Machine-learning estimates, not calculations

[ML-estimated r²SCAN+rVV10] AlInN2(100) [Pmc2_1] [wurtzite (11-20)] with a BaSrTi2O6(110) [I4mm] [perovskite (100)] overlayer: work per unit area to separate the interface into two free surfaces = 2.7 J/m^2
[ML-estimated r²SCAN+rVV10] CaO(100) [Fm-3m] with a BaTiF6(01-12) [R-3m] overlayer: work per unit area to separate the interface into two free surfaces = 0.43 J/m^2